At the ML model of the study of adsorption in HSE06+D4 (starting from r2SCAN's structures) level, a (001) slab of PbSbO2Cl [Cmcm] shows an adsorption energy of NH3 by HSE06+D4 of -0.78 eV. According to ML-r2SCAN, an amorphous SiO2–HfO2 dielectric stack incorporating a layer of Eu–Mg–O with cation fractions of 50% Eu and 50% Mg (remark: a learned potential made the glass; this method failed a lab check; the HfO2 is largely crystalline) has a threshold shift of -0.396 V. At the ML model of a dielectric-dependent hybrid + spin-orbit coupling level, SrHfO3/SrHf0.25Ti0.75O3 on KTa0.5Nb0.5O3(001) (remark: this method failed a lab check) shows a hole barrier from the first layer into the second of -0.54 eV. According to ML-r2SCAN, a (201) slab of La2Ga3Si2 [C2/m] has a surface energy of 0.88 J/m2. According to ML-r2SCAN, BaWTeO5F2 [P21/c] (at 300 kelvin) has an isotopically pure lattice thermal conductivity of 1.00 W/(m K). According to ML-r2SCAN, melt-quenched amorphous Si27.4Al5.5Ti1.4O65.8 (remark: a learned potential made the glass) has an estimated gap with tail states of 3.64 eV. According to ML-r2SCAN, a (100) slab of CaCu2Sb2 [P4/nmm] has a work function of 4.18 eV. According to ML-r2SCAN, ErTi2O4(AsO4) [I-42m] has a shear modulus of 68 GPa. According to ML-r2SCAN+rVV10 with HSE06 band edges, a film of W(110) on YAlO3(010) has an electron barrier of 3.55 eV. At the ML-HSE06 level, Mg8Zn4Fe6O21 [C2/m] shows an estimated band gap of 2.99 eV. At the ML-r2SCAN level, CaSi on a BAs(001) substrate shows an interface energy of -0.25 J/m². At the ML-r2SCAN level, V2PH [P-3m1] shows a phonon-limited resistivity at 300 K of 24.8 μΩ cm.